ML estimates for real and hypothetical materials.

crystal  symmetry  system  functional  remark  result
amorphous Ge50In43S7  -  -  ML-r2SCAN+rVV10  a learned potential made the glass  mass density (ρ) 5.98 g/cm^3
a-SiO2/(W,Y)Ox/a-HfO2 (interlayer with W:Y = 50:50 and 3.6×10¹⁴ cations cm⁻²)  -  -  ML-r2SCAN  a learned potential made the glass; this method failed a lab check; the HfO2 is largely crystalline  ΔVT -0.237 V
largely disordered Zr3Ni electrode on HfO2, interfacial oxygen 4.5 nm⁻²  -  -  ML-r2SCAN  a learned potential made the glass  W_sep (unrelaxed) 3.73 J m⁻²
HoMgZr2InPt8  I4/mmm  -  ML-r2SCAN+rVV10  4f levels left out  predicted VBM–CBM gap 0.00 eV
monoclinic Sc6Si  P21, monoclinic  single Si ↔ Sc site swap, charge: 0  ML-r2SCAN  -  defect formation energy E_form of a closely spaced antisite pair 2.03 eV
orthorhombic TlInAg2Te2Se  I212121, orthorhombic  -  ML-r2SCAN+rVV10  -  electron effective mass m* 0.32 m0
orthorhombic K6Ti3AlO4  F222, orthorhombic  -  ML-r2SCAN  -  ωp 1.52 eV
tetragonal CuAl2(211)/orthorhombic CoB(210) stack  -  -  ML-r2SCAN+rVV10  this method failed a lab check  ideal work of separation (W_sep) 3.35 J m⁻²
SnSe(010) [Cmcm]/cubic BaSnO3(110) heterointerface, fit 2  -  -  ML-r2SCAN+rVV10 with HSE06 band edges  -  ΔEv (film relative to the substrate) 2.97 eV
triclinic LiPr4YCoCuO11  P1, triclinic  temperature: 300  ML-r2SCAN  -  isotropic average of the lattice thermal conductivity tensor at room temperature without isotopic disorder (phonon Boltzmann equation, r2SCAN meta-GGA) 2.69 W/mK
Ge in the Cu matrix (T = 800 K)  -  -  ML-r2SCAN  -  free energy of grain boundary segregation -0.38 eV
Ti2Pd9In  P4/mmm  -  ML-r2SCAN  -  predicted VBM–CBM gap 0.00 eV
Bi on InAs(110)  -  -  ML-r2SCAN  -  interfacial energy 0.50 J m⁻²
a-Se-Ge-Sr (18 at.% Ge and 12 at.% Sr, balance Se)  -  -  ML-r2SCAN+rVV10  a learned potential made the glass  tensile modulus 17.5 GPa
rhombohedral Zn2Ru5Te8  R-3m, rhombohedral  (01-12) surface  ML-r2SCAN  -  work function φ 4.72 eV
junction between MgTe0.75S0.25 and CdTe on CdTe(110)  -  -  ML-HSE06 with spin–orbit coupling  this method failed a lab check  ΔEv (first layer relative to the second layer) -0.62 eV
D022 NbGa3(001)/tetragonal AlInP2(001) [zincblende (100)] Schottky contact, fit 2  -  -  ML-r2SCAN+rVV10 with HSE06 band edges  this method failed a lab check  ΦBn 1.13 eV
amorphous Co-Ta-Y-Al alloy (21 at.% Ta, 9 at.% Y and 6 at.% Al, balance Co)  -  -  ML-r2SCAN  a learned potential made the glass  formation energy per atom (E_form) 0.01 eV per atom
tetragonal NaCa2C3H  P4/mbm, tetragonal  (100) surface, from the bulk band edges  ML-r2SCAN  -  VBM depth below vacuum 1.92 eV
a-Al25.5Si14.4O46.3N13.8  -  -  an ML model of a learned potential  -  mass density (ρ) 2.81 g/cm^3
junction between ZnTe0.0625Se0.9375 and InP on InP(001)  -  -  ML-HSE06 with spin–orbit coupling  this method failed a lab check  ΔEv (first layer relative to the second layer) -0.15 eV
W on AlN(000-1)  -  -  ML-r2SCAN with HSE06 band edges  this method failed a lab check  ΦBn 2.45 eV
SrSnO3/Ca0.5Pb0.5SnO3 on SrTiO3(001)  -  -  an ML model of a dielectric-dependent hybrid with spin–orbit coupling  this method failed a lab check  ΔEc (second layer relative to the first layer) 0.38 eV
monoclinic Cs8Cr3WSe16  Pm, monoclinic  -  ML-r2SCAN+U  -  compression modulus 13.2 GPa
Tm2RuHf2  I4/mmm  -  ML-r2SCAN  4f levels left out  predicted VBM–CBM gap 0.00 eV
monoclinic Ru3Mn5  P21/c, monoclinic  -  ML-r2SCAN+rVV10  -  predicted VBM–CBM gap 0.00 eV
Sn3O4  P21/c  at 300 K  ML-r2SCAN+rVV10  -  phonon thermal conductivity of the isotopically pure crystal 9.1 W/mK
junction between Al0.4375In0.5625As and GaSb0.75P0.25 on GaAs(001)  -  -  ML-HSE06 with spin–orbit coupling  this method failed a lab check  ΔEc (second layer relative to the first layer) 0.20 eV
1L BiOCl/Au(111)  -  -  ML-r2SCAN+rVV10 with HSE06 band edges  this method failed a lab check  ΦBn 0.13 eV
rhombohedral MgCO3  R-3c, rhombohedral  interstitial hydrogen  ML-HSE06  further charges may be stable  (0/-1) charge transition level above the VBM 4.44 eV
YAu on In2AsP(001)  -  -  ML-r2SCAN  -  interfacial energy -0.69 J m⁻²
amorphous Te20Ge34S46  -  -  ML-HSE06  a learned potential made the glass  predicted bandgap energy with band tails omitted 2.00 eV